Crystal  Symmetry  Method  Reflectance (λ = 550 nm) [%]
Sc₃RhAl₃Zr₂  P6̄2m  ML-r2SCAN  51.6
Hf3CoRh2Bi3  Pnma  ML-r2SCAN  49.5
CaLa₂Si₉  P4/mmm  ML-r2SCAN  63.9
LaZn₅Si₂  Immm  ML-r2SCAN  57.0
SrNi₄Al₈  I4/mmm  ML-r2SCAN  48.6
CrPt3Zn2  C2/m  ML-r2SCAN  60.5
Pt₂InC  P6̄m2  ML-r2SCAN  46.8
Sr18TiAl2  P4/mmm  ML-r2SCAN  60.4
Y₅Bi₄Te₅  P2/m  ML-r2SCAN+rVV10  36.2
ordered Sr₇Sn₀.₅Si₀.₅  P6̄m2  ML-r2SCAN  51.6
Au2RhSn  P4/mmm  ML-r2SCAN  51.2
Zn₂Ni₃Ge₂  P1̄  ML-r2SCAN  52.0
Zr₂CoSi  P1̄  ML-r2SCAN  51.8
Al₅Zn₇Sn  I4̄m2  ML-r2SCAN  83.9
ZrMgGeSi  I4₁/amd  ML-r2SCAN  52.5
PtCoNiGa  F4̄3m  ML-r2SCAN  58.3
Ce₃Al₄Cu₁₈Ag₃  Pmm2  ML-r2SCAN  59.5
Cu₃SiAg₂Pd  Pm  ML-r2SCAN  61.4
Y₂Ir₂In  C2/c  ML-r2SCAN  47.6
NiAg₂Zn₅  I4/mmm  ML-r2SCAN  59.1
Tb₃YSc₄Ni₁₆  P3̄1m  ML-r2SCAN  59.7
Y₁₆InSi₃₁  Fmm2  ML-r2SCAN  56.3
Sc₈As₃O₄S  R3̄m  ML-r2SCAN  25.4
Ca₃Te₁₆As₈W₁₈  R3̄  ML-r2SCAN+rVV10  40.9